* tetragonal Al3Co(102) surface (space group P4/mmm, No. 123): ML-r²SCAN ΔE_H* (r2SCAN) -0.40 eV
* orthorhombic Be3PSe2S2(110) surface (space group Pmn21, No. 31): ML-r²SCAN ΔE_H2O* (r2SCAN) -1.09 eV
* monoclinic Mg2AsGe(12-1) surface (space group P21/m, No. 11): ML-r²SCAN ΔE_H* (r2SCAN) -0.16 eV
* TlAgSc2V4O14 (space group P21), (100) surface: ML-RPBE ΔE_ads(CO) at the RPBE level -0.30 eV
* ScCuNi5W (space group P-3), (0001) surface: ML-RPBE DFT-RPBE adsorption energy E_ads of H -0.53 eV
* tetragonal Rh2ZnSn(100) surface (space group P4/mmm, No. 123): ML-RPBE DFT-RPBE adsorption energy E_ads of H -0.27 eV
* monoclinic FeCrAs3(31-1) surface (space group C2/m, No. 12): an ML model of the study of adsorption in HSE06+D4 (starting from r²SCAN's structures) HSE06-D4 adsorption energy of CO -1.27 eV
* tetragonal Ba2IrPdN(110) surface (space group P4/mmm, No. 123): ML-RPBE DFT-RPBE adsorption energy E_ads of S -2.01 eV
* tetragonal CaZnSnO4(110) surface (space group P4322, No. 95): ML-RPBE ΔE_ads(OH) at the RPBE level 1.24 eV
* hexagonal HfZrSbAs(10-10) surface (space group P63mc, No. 186): ML-RPBE DFT-RPBE adsorption energy E_ads of H -0.63 eV
* Ni2ZnGeS4 (space group I-4), (110) surface: ML-RPBE ΔE_ads(CO) at the RPBE level -0.74 eV
* cubic Ti4Ga2C(111) surface (space group Fd-3m, No. 227): ML-r²SCAN ΔE_H* (r2SCAN) -1.43 eV
* Ni5Pt7 (space group Pm), (001) surface: an ML model of the study of adsorption in HSE06+D4 (starting from r²SCAN's structures) adsorption energy ΔE_H calculated with HSE06+D4 -0.64 eV
* Cu6Sn5 (space group C2/c), (110) surface: an ML model of the study of adsorption in HSE06 (starting from r²SCAN's structures) hydrogen adsorption energy calculated with the HSE06 hybrid functional -0.02 eV
* tetragonal Y4TiCo5(101) surface (space group P4/mmm, No. 123): an ML model of the study of adsorption in HSE06+D4 (starting from r²SCAN's structures) adsorption energy ΔE_H calculated with HSE06+D4 -1.16 eV
* cubic La3InO6(111) surface (space group Ia-3, No. 206): an ML model of the study of adsorption in HSE06 (starting from r²SCAN's structures) fluorine adsorption energy calculated with the HSE06 hybrid functional 0.48 eV
* orthorhombic Ho2TeO6(120) surface (space group P212121, No. 19): ML-r²SCAN ΔE_CO* (r2SCAN) -1.04 eV
* orthorhombic Yb2PtGe6(001) surface (space group Amm2, No. 38): ML-RPBE DFT-RPBE adsorption energy E_ads of S -1.28 eV
* tetragonal YSi(101) surface (space group P4/m, No. 83): an ML model of the study of adsorption in HSE06+D4 (starting from r²SCAN's structures) adsorption energy ΔE_S calculated with HSE06+D4 -2.94 eV
* orthorhombic ErZr2FeC4(130) surface (space group Immm, No. 71): ML-RPBE DFT-RPBE adsorption energy E_ads of C 1.89 eV
* Ni3IrSr4 (space group Pm), (101) surface: ML-RPBE DFT-RPBE adsorption energy E_ads of H -0.64 eV
* tetragonal ZrMnGe2(112) surface (space group P4/nmm, No. 129): ML-r²SCAN ΔE_N* (r2SCAN) -0.79 eV
* orthorhombic Ba3CdPd2Pt7O18(131) surface (space group Cmmm, No. 65): ML-RPBE DFT-RPBE adsorption energy E_ads of H -1.24 eV
* rhombohedral Sc3Al25(0001) surface (space group R-3m, No. 166): an ML model of the study of adsorption in HSE06+D4 (starting from r²SCAN's structures) adsorption energy ΔE_N calculated with HSE06+D4 -1.35 eV